At the ML-r²SCAN with HSE06 band edges level, a V(Si) center in Ir2GeSiP4 (space group I-4) (remark: further charges may be stable) shows a donor level (+/0) above E_v of 0.22 eV.
At the ML-DFT-HSE06 level, a S(As) center in boron subarsenide (B6As) (remark: further charges may be stable) shows a donor level (+/0) above E_v of 2.04 eV.
At the ML-DD-RSH-CAM level, a V(Ag) center in Sr2AgO2Br (space group R-3m) (remark: further charges may be stable) shows a donor level (+/0) above E_v of 1.05 eV.
According to ML-r²SCAN+rVV10 with HSE06 band edges, Br on O's site in UIBr3O (space group I4) (remark: further charges may be stable) has a donor level (+/0) above E_v of 1.04 eV.
At the ML-r²SCAN+rVV10 with HSE06 band edges level, Ta on S's site in GeSeS (space group P21/c) (remark: further charges may be stable) shows a donor level (+/0) above E_v of 1.19 eV.
According to ML-DD-RSH-CAM, O on As's site in FeSi4As4 (space group P1) (remark: further charges may be stable) has a donor level (+/0) above E_v of 1.25 eV.
At the ML-DFT-HSE06 level, a F(Se) center in WTeSe (space group P6_3mc) (remark: further charges may be stable) shows a donor level (+/0) above E_v of 0.64 eV.
According to ML-DD-RSH-CAM, S on N's site in SiN2 (space group Pa-3) (remark: further charges may be stable) has a donor level (+/0) above E_v of 5.01 eV.
At the ML-r²SCAN+rVV10 with HSE06 band edges level, a Se(Hg) center in Zn24FeHg7Se32 (space group Fmmm) (remark: further charges may be stable) shows a donor level (+/0) above E_v of 0.25 eV.
According to ML-r²SCAN with HSE06 band edges, S on O's site in ZnP2O6 (space group Cc) (remark: further charges may be stable) has a donor level (+/0) above E_v of 1.43 eV.
According to ML-DD-RSH-CAM, a Fe(Gd) center in Gd4Fe3O12 (space group P-1) (remark: further charges may be stable) has a donor level (+/0) above E_v of 0.67 eV.
According to ML-r²SCAN with HSE06 band edges, Hf on Ba's site in BaHf(TlO3)2 (space group R-3c) (remark: further charges may be stable) has a donor level (+/0) above E_v of 2.41 eV.
According to ML-r²SCAN+rVV10 with HSE06 band edges, a Mg(Cu) center in chalcopyrite copper indium telluride (remark: further charges may be stable) has a donor level (+/0) above E_v of 1.02 eV.
According to ML-DFT-HSE06, O vacancy in Gd3Ga5O12 (space group Ia-3d) (remark: further charges may be stable) has a donor level (+/0) above E_v of 2.97 eV.
At the ML-DFT-HSE06 level, Cl on O's site in SrGeO3 (space group Pnma) (remark: further charges may be stable) shows a donor level (+/0) above E_v of 3.39 eV.
At the ML-DD-RSH-CAM level, a Se(N) center in BN (boron nitride) (space group P6_3/mmc) (remark: further charges may be stable) shows a donor level (+/0) above E_v of 5.08 eV.